crystal & functional & remark & hole barrier from the first layer into the second [eV] \\
\hline
In0.9375Al0.0625As0.5625P0.4375/AlSb on GaSb(001) & ML-HSE06+SOC & this method failed a lab check & -0.32 \\
SiGe (68.75% Ge)/GaAsSb (18.75% Sb) heterojunction on In$_{0.125}$Al$_{0.875}$As(001) & ML-HSE06+SOC & this method failed a lab check & 0.16 \\
InGaAs (50% In)/InAlAs (25% In) heterojunction on InAs$_{0.8125}$P$_{0.1875}$(001) & ML-HSE06+SOC & this method failed a lab check & 0.29 \\
GaAsSb (62.5% Sb)/In$_{0.375}$Al$_{0.25}$Ga$_{0.375}$P heterojunction on InP(001) & ML-HSE06+SOC & this method failed a lab check & 0.85 \\
GaAsP (56.25% P)/AlP heterojunction on GaAs(110) & ML-HSE06+SOC & this method failed a lab check & 0.75 \\
SiGe (34.375% Ge)/GeSn (3.125% Sn) heterojunction on Si$_{0.6875}$Ge$_{0.3125}$(001) & ML-HSE06+SOC & this method failed a lab check & -0.77 \\
InAlSb (6.25% In)/GaAsSb (25% Sb) heterojunction on GaAs$_{0.875}$Sb$_{0.125}$(001) & ML-HSE06+SOC & this method failed a lab check & 0.39 \\
In$_{0.25}$Al$_{0.5625}$Ga$_{0.1875}$N/In$_{0.3125}$Al$_{0.25}$Ga$_{0.4375}$N heterojunction on ZnO(0001) & ML-HSE06+SOC & this method failed a lab check & -0.24 \\